Machine-learning estimates, not calculations

Formula & Method & Remark & Work of separation [J/m²] \\
\hline
tetragonal ZnGa2Te4(100) on top of rhombohedral CuAlO2(01-12) & ML-predicted r2SCAN+rVV10 & - & 0.31 \\
hexagonal FeSn(10-10) on top of fcc Cu(100) & ML-predicted r2SCAN+rVV10 & - & 2.36 \\
trigonal GeO2(10-11) on top of sulvanite-type Cu3VSe4(110) & ML-predicted r2SCAN+rVV10 & - & 0.74 \\
tetragonal NbAs(001) on top of trigonal CaMg2As2(10-11) & ML-predicted r2SCAN+rVV10 & this method failed a lab check: work of separation & 1.91 \\
MgCu2-type ZrW2(110) on top of tetragonal TaMoN(001) & ML-predicted r2SCAN+rVV10 & - & 3.14 \\
P63mc CdSe(11-20) on Pnma Cd2GeAs4(001) & ML-predicted r2SCAN+rVV10 & - & 0.43 \\
Ir(001) on NbC(110) (rock salt structure) & ML-predicted r2SCAN+rVV10 & this method has passed no lab check, and failed one on pairs that react & 5.44 \\
Cmmm Ta5B6(010) on Fm-3m Al(111) & ML-predicted r2SCAN+rVV10 & - & 3.59 \\